Surrogate-model predictions

formula & case & functional & remark & transition level ε(+3/+2) measured from the VBM [eV] \\
\hline
wurtzite zinc oxide & zinc-site vacancy paired with oxygen-site carbon (VZn–CO) & ML-estimated HSE & shallow levels aren't counted & 1.15 \\